Rough figures, taken from calculations and perturbed at random

formula  space group  system  functional  remark  result
HfO2  Pca21  C on O's site next to N on O's site  approximate HSE  -  E(−1/−3) - E_VBM 3.65 eV
cubic Y₂O₃  Ia3̄, cubic  zirconium–zirconium defect pair (Zr_Y–Zr_Y)  approximate HSE  -  E_CBM - E(+2/0) 0.3 eV
monoclinic Ga₂O₃  -  hafnium–iron defect pair (Hf_Ga–Fe_Ga)  approximate HSE  -  E_bind for (Fe_Ga-Hf_Ga)⁰ from Fe_Ga⁻¹ + Hf_Ga⁺¹ (isolated defects minus complex) 1.1 eV
BN  F-43m  Si on B's site next to a vacancy of N  approximate HSE  -  E(−1/−2) - E_VBM 5.17 eV
alpha-Al₂O₃  -  titanium–calcium defect pair (Ti_Al–Ca_Al)  approximate HSE  -  E_bind for n-type limit, EF = Ec (isolated defects minus complex) -0.18 eV
low quartz (SiO₂)  -  oxygen-site carbon (C_O)  approximate HSE  -  E(−1/−2) - E_VBM 5.95 eV
4H-SiC  P6₃mc, hexagonal  silicon-site vanadium paired with silicon-site phosphorus  approximate HSE  -  E_bind for (P_Si-vanadium_Si)⁰ from P_Si⁺¹ + vanadium_Si⁻¹ (isolated defects minus complex) 0.82 eV
Ge  -  tin–antimony defect pair (Sn_Ge–Sb_Ge)  approximate HSE  -  E_bind for EF = Ev + Eg/2 (isolated defects minus complex) -0.01 eV
monoclinic ZrO₂  P2₁/c, monoclinic  titanium–strontium defect pair (Ti_Zr–Sr_Zr)  approximate HSE  the host may rearrange around Sr_Zr–Ti_Zr(0); the host may rearrange around Sr_Zr(0)  E_bind for neutral defects (isolated defects minus complex) 0.31 eV
InP  -  phosphorus–phosphorus defect pair (P_In–P_In)  approximate HSE  -  E(0/−2) - E_VBM 1.43 eV
ZrHfO₄  Pc, monoclinic  hydrogen–vacancy defect pair (Hᵢ–v_Hf), an ordered alloy  approximate HSE  the host may rearrange around v_Hf–H_i(0); v_Hf(0) can rearrange into a lower defect; the host may rearrange around v_Hf(0); v_Hf can rearrange into a lower defect  E_bind for neutral defects (isolated defects minus complex) 5.28 eV
rutile SnO₂  P4₂/mnm, tetragonal  tantalum–gallium defect pair (Ta_Sn–Ga_Sn)  approximate HSE  -  E_bind for neutral defects (isolated defects minus complex) 2.76 eV